Surrogate-model predictions

{"compound": "Au(100) deposited on CdP₂(100)", "method": "ML-estimated r2SCAN+rVV10", "remark": "this method failed a lab check: work of separation", "W_sep [J/m2]": 1.44}
{"compound": "MoC(10-10) deposited on Pb(111)", "method": "ML-estimated r2SCAN+rVV10", "W_sep [J/m2]": 1.84}
{"compound": "B₁₃C₂(01-12) deposited on CaPtF₆(11-20)", "method": "ML-estimated r2SCAN+rVV10", "remark": "this method failed a lab check: work of separation", "W_sep [J/m2]": 2.29}
{"compound": "N-ended tungsten carbide-structured TaN(0001) with a Zr(0001) overlayer", "method": "ML-estimated r2SCAN+rVV10", "remark": "this method has passed no lab check, and failed one on pairs that react", "W_sep [J/m2]": 6.9}
{"compound": "HfGeO₄(112) with an Os(0001) overlayer", "method": "ML-estimated r2SCAN+rVV10", "remark": "this method failed a lab check: a work of adhesion's change between two substrates", "W_sep [J/m2]": 1.99}
{"compound": "Fm-3m K2S(110) on Fm-3m PbS(110)", "method": "ML-estimated r2SCAN+rVV10", "W_sep [J/m2]": 0.57}
{"compound": "Dy(10-10) deposited on TiO₂(101) (P4₂/mnm)", "method": "ML-estimated r2SCAN+rVV10", "remark": "this method failed a lab check: work of separation", "W_sep [J/m2]": 2.96}
{"compound": "Ca-ended CaSnO₃(010) with a Tl(0001) overlayer", "method": "ML-estimated r2SCAN+rVV10", "remark": "this method failed a lab check: a work of adhesion's change between two substrates", "W_sep [J/m2]": 0.57}
{"compound": "ThRh₃(100) deposited on NiS(11-20)", "method": "ML-estimated r2SCAN+rVV10", "W_sep [J/m2]": 3.27}
{"compound": "hexagonal Co(0001) deposited on PtSb(10-11)", "method": "ML-estimated r2SCAN+rVV10", "W_sep [J/m2]": 2.9}
{"compound": "PtGe₂(010) deposited on AgGaTe₂(110)", "method": "ML-estimated r2SCAN+rVV10", "remark": "this method failed a lab check: work of separation", "W_sep [J/m2]": 1.06}
{"compound": "Cr₂AlC(0001) deposited on Al₄CO₄(110)", "method": "ML-estimated r2SCAN+rVV10", "remark": "this method failed a lab check: work of separation", "W_sep [J/m2]": 1.24}